Crystal, Symmetry, Case, Theory, Remark, Result
TiCu₂As₂ (0001) surface, "P6₃/mmc, hexagonal", -, ML-RPBE, -, DFT-RPBE adsorption energy E_ads of H 0.37 eV
CsYS₂, "R3̄m, rhombohedral", -, ML-r²SCAN+rVV10, without LO-TO splitting, maximum zone-center phonon frequency (no LO-TO splitting) 286 cm-1
WB2 on ZnO(000-1), -, -, ML-r²SCAN with HSE06 band edges, this method failed a lab check, n-type barrier height -0.23 eV
Au₃SiS₃ (101) surface, "P1̄, triclinic", -, ML-r²SCAN+rVV10, -, surface energy per unit area 0.36 J m⁻²
AlGaAs (Al fraction 0.5625)/AlGaAs (Al fraction 0.3125) on GaAs(110), -, -, ML-HSE06+SOC, this method failed a lab check, electron barrier from Al₀.₅₆₂₅Ga₀.₄₃₇₅As into Al₀.₃₁₂₅Ga₀.₆₈₇₅As -0.09 eV
K₄CaCuW₆O₂₂, "Cmmm, orthorhombic", -, ML-r²SCAN, -, estimated electronic band gap 1.00 eV
Al(111)/SrO(100), -, -, ML-r²SCAN+rVV10, this method failed a lab check, W_sep 0.85 J m⁻²
Ca₅Sc₁₅W₆Se₁₈O₈, "P3̄m1, trigonal", -, ML-r²SCAN, -, estimated electronic band gap 0.00 eV
Li₄SrP₂, "R3̄m, rhombohedral", -, ML-HSE06, -, estimated electronic band gap 1.65 eV
amorphous Tm0.9Nb0.1O1.6 on 4H-SiC, -, -, ML-r²SCAN with hybrid band edges, a learned potential made the glass; this method failed a lab check; 4f levels left out, electron barrier height 0.06 eV
HfGeO₄(001)/BaMg₂Sb₂(0001), -, -, ML-r²SCAN+rVV10, this method failed a lab check, W_sep 0.82 J m⁻²
amorphous Hf93Nb7 oxide, -, -, ML-r²SCAN+rVV10, a learned potential made the glass, Young modulus 147 GPa
MgCdHfO4, Imma, "(001) surface, from the bulk band edges", ML-r²SCAN, -, ionization energy 6.20 eV
Ca3Ga2N4, C2/c, (100) surface, ML-r²SCAN+rVV10, -, ionization energy 2.50 eV
rhombohedral BaTiO₃(112̄0)/CaSc₂O₄(001) heterojunction, -, -, ML-r²SCAN+rVV10 with HSE06 band edges, -, hole barrier from BaTiO₃ into CaSc₂O₄ -0.32 eV
InGaS3, P-31m, -, ML-r²SCAN+rVV10, without LO-TO splitting, maximum zone-center phonon frequency (no LO-TO splitting) 374 cm-1
Pnma Ni2Si(001) on P42/mmc PdS(101), -, -, ML-r²SCAN+rVV10 with HSE06 band edges, this method failed a lab check, n-type barrier height 0.26 eV
YRh₅ on top of In₂AsP(001), -, -, ML-r²SCAN with HSE06 band edges, this method failed a lab check, n-type barrier height -0.11 eV
CsHfS₃ (100) surface, "C2/c, monoclinic", from the bulk band edges, ML-HSE06, -, ionization energy 4.17 eV
InP/Ge on Ge(110), -, -, ML-HSE06+SOC, this method failed a lab check, electron barrier from InP into Ge 0.05 eV
Mg3NbIn4Pd2Au, Immm, -, ML-r²SCAN, -, enthalpy of formation -0.38 eV per atom
TlY₄AlTiTa₄O₂₀, "P1̄, triclinic", -, ML-r²SCAN, -, shear modulus 39.7 GPa
VCoSi on top of AlGaN₂(0001), -, -, ML-r²SCAN with HSE06 band edges, this method failed a lab check, n-type barrier height 1.27 eV
Nb4N5 on AlGaAs2(110), -, -, ML-r²SCAN with HSE06 band edges, this method failed a lab check, n-type barrier height 1.00 eV